{"compound": "ordered Ba0.5Ca0.5InCl3(11-20) surface", "space_group": "No. 146", "method": "ML-r²SCAN+rVV10", "valence band maximum below the vacuum level [eV]": 6.04}
{"compound": "BiCuSe2(103) surface", "space_group": "No. 62", "method": "ML-r²SCAN+rVV10", "valence band maximum below the vacuum level [eV]": 4.83}
{"compound": "Ge2TiN4(10-10) surface", "space_group": "No. 148", "method": "ML-DFT (r2SCAN)", "valence band maximum below the vacuum level [eV]": 5.45}
{"compound": "Lu8O11(001) surface", "space_group": "No. 2", "method": "ML-DFT (r2SCAN)", "valence band maximum below the vacuum level [eV]": 3.22}
{"compound": "LiTlBr4(10-2) surface", "space_group": "No. 14", "method": "ML-r²SCAN+rVV10", "valence band maximum below the vacuum level [eV]": 7.48}
{"compound": "Mg6Zr9N16(311) surface", "space_group": "No. 12", "method": "ML-DFT (r2SCAN)", "valence band maximum below the vacuum level [eV]": 4.19}
{"compound": "Na4FeSiHgGeS8(010) surface", "space_group": "No. 2", "method": "ML-r²SCAN+rVV10", "valence band maximum below the vacuum level [eV]": 4.12}
{"compound": "Ni2GeO3(010) surface", "space_group": "No. 9", "method": "ML-DFT (r2SCAN)", "valence band maximum below the vacuum level [eV]": 5.03}
{"compound": "Li2Sr3Te2F4(105) surface", "space_group": "No. 139", "method": "ML-DFT (r2SCAN)", "valence band maximum below the vacuum level [eV]": 3.90}
{"compound": "Sr5Si2N6(11-2) surface", "space_group": "No. 15", "method": "ML-DFT (r2SCAN)", "valence band maximum below the vacuum level [eV]": 2.09}
{"compound": "NaLiY2F8", "space_group": "Cmcm", "system": "(001) surface", "method": "ML-DFT (r2SCAN)", "valence band maximum below the vacuum level [eV]": 8.24}
{"compound": "RbSrBiCl6", "space_group": "P-31c", "system": "(10-12) surface", "method": "ML-r²SCAN+D4", "valence band maximum below the vacuum level [eV]": 6.97}
{"compound": "RbLiTe(112) surface", "space_group": "No. 129", "method": "ML-DFT (r2SCAN)", "valence band maximum below the vacuum level [eV]": 4.07}
{"compound": "BiAlS3(112) surface", "space_group": "No. 62", "method": "ML-r²SCAN+rVV10", "valence band maximum below the vacuum level [eV]": 6.09}
{"compound": "Pb3W2O9(10-17) surface", "space_group": "No. 166", "method": "ML-r²SCAN+rVV10", "valence band maximum below the vacuum level [eV]": 6.54}
{"compound": "CdSnAsP(103) surface", "space_group": "No. 24", "method": "ML-DFT (r2SCAN)", "valence band maximum below the vacuum level [eV]": 5.21}
{"compound": "SnF2 (stannous fluoride)", "space_group": "No. 19", "system": "(101) face", "method": "ML-r²SCAN+D4", "valence band maximum below the vacuum level [eV]": 5.99}
{"compound": "BaAuS(001) surface", "space_group": "No. 61", "method": "ML-r²SCAN+rVV10", "valence band maximum below the vacuum level [eV]": 3.73}
{"compound": "ZnAl2S4", "space_group": "Cmc21", "system": "(201) surface", "method": "ML-r²SCAN+D4", "valence band maximum below the vacuum level [eV]": 6.55}
{"compound": "DyAg3Sb4Se2S8(101) surface", "space_group": "No. 5", "method": "ML-r²SCAN+rVV10", "remark": "4f levels left out", "valence band maximum below the vacuum level [eV]": 5.32}
{"compound": "CsMgAsO4(01-12) surface", "space_group": "No. 148", "method": "ML-DFT (r2SCAN)", "valence band maximum below the vacuum level [eV]": 5.57}
{"compound": "MgTe", "space_group": "P63mc", "system": "(10-10) surface", "method": "ML-r²SCAN+U", "valence band maximum below the vacuum level [eV]": 6.17}
{"compound": "B3 strontium selenide(110) surface", "method": "ML-r²SCAN+rVV10", "valence band maximum below the vacuum level [eV]": 4.97}
{"compound": "La2AcWO6I3(10-1) surface", "space_group": "No. 11", "method": "ML-r²SCAN+rVV10", "valence band maximum below the vacuum level [eV]": 6.29}